Machine-learning estimates, not calculations

1. baddeleyite-type HfO2, complex of a Ba atom occupying a Hf site and substitutional La on the Hf sublattice: surrogate HSE06 fixed-charge binding energy for Ba_Hf(-2) + La_Hf(-1) → Ba_Hf–La_Hf(-3) -0.08 eV
2. β-Ga2O3, 1NN complex of the Ni interstitial with a single S atom replacing O: surrogate HSE06 binding energy of the complex formed via S_O(+2) + Ni_i(+2) → S_O–Ni_i(+4) -0.86 eV
3. α-Al2O3, Be on Al's site next to interstitial H: surrogate HSE06 binding energy associated with Be_Al(-1) + H_i(+1) → Be_Al–H_i(0) 1.23 eV